Machine-learning estimates, not calculations

Q: What does ML-HSE06 give for the +3 state of Au on interstitial sites in ZrO2 (P42/nmc) (tetragonal)?
A: The migration enthalpy is 2.31 eV.

Q: What does ML-HSE06 give for Sc on the Hf sublattice adjacent to B on the Hf sublattice in monoclinic HfO2 (remark: shallow levels aren't counted)?
A: The transition level above valence band (-2/-3) is 5.4 eV.

Q: What does ML-estimated HSE06 give for a nearest-neighbor pair of a K_i interstitial and a Fe interstitial in zinc-blende ZnS (F-43m)?
A: The fixed-charge binding energy for Fe_i(0) + K_i(+1) → Fe_i–K_i(+1) is 0.25 eV.

Task: estimate the ML-estimated HSE06 result for Hf substituting for In adjacent to Al on the In sublattice in InGaZnO4 (P2/m) (an ordered alloy).
Answer: binding energy of the neutral pair 0.09 eV

Q: What does ML-estimated HSE06 give for the Al_Si-Au_Si complex in diamond cubic Si?
A: The binding energy of the pair in charge state -2 is 0.31 eV.

Q: What does estimated r2SCAN give for the interstitial N atom carrying total charge +3 in CaF2 (fluorite-type)?
A: The kinetic barrier to long-range diffusion is 0.85 eV.

Task: estimate the ML-estimated HSE06 result for F in place of one N atom next to interstitial N in wurtzite GaN (P63mc).
Answer: binding energy (positive if they attract) (between neutral defects) 2.71 eV

Task: estimate the surrogate HSE06 result for one Co atom in an interstitial position as a nearest neighbour of substitutional Mg on the C site in diamond (C).
Answer: binding energy at E_F = the valence band's top 1.43 eV

Task: estimate the surrogate HSE06 result for Ti on the In sublattice paired with an extra Cr atom between lattice sites at nearest-neighbour distance in bixbyite In2O3.
Answer: binding energy with pair and constituents neutral 0.29 eV

Q: What does estimated HSE06 give for the nearest-neighbour pair of As at a site normally held by O and a single O vacancy in rutile TiO2?
A: The energy lowering upon pairing, As_O(-1) + v_O(+2) → As_O–v_O(+1) is 0.68 eV.

Task: estimate the ML-HSE06 result for Ga on the P sublattice and one B atom in place of a host In atom side by side in zinc-blende InP (remark: shallow levels aren't counted).
Answer: ε(+2/+1) above the valence band maximum 0.21 eV

Q: What does estimated HSE06 give for arsenic at an oxygen site beside aluminum replacing a silicon atom in α-quartz SiO2?
A: The fixed-charge binding energy (q = 0) is 1.74 eV.

Q: What does ML-HSE06 give for the Mg_Si-Sc_C pair in 4H-SiC?
A: The reaction energy gain for Mg_Si(0) + Sc_C(+1) → Mg_Si–Sc_C(+1) is 2.92 eV.

Q: What does ML-estimated HSE06 give for sodium substituting for zirconium paired with a Be_i interstitial in HfZrO4 (Pc) (an ordered alloy)?
A: The complex binding energy for total charge -3 is 0.52 eV.

Task: estimate the surrogate HSE06 result for Sn on Hf's site next to interstitial Mn in hafnon, HfSiO4 (remark: shallow levels aren't counted).
Answer: transition level below conduction band (+4/+3) 6.29 eV

Q: What does ML-estimated HSE06 give for one Ni atom in an interstitial position paired with a vacancy left by a missing Al atom at nearest-neighbour distance in α-Al2O3 (R-3c)?
A: The binding energy for v_Al(+1) + Ni_i(+2) → v_Al–Ni_i(+3) is 2.54 eV.

Task: estimate the ML-estimated HSE06 result for a vacancy of Ga next to interstitial O in beta-Ga2O3 (C2/m) (remark: shallow levels aren't counted).
Answer: transition level for 0/-1 relative to the VBM 1.78 eV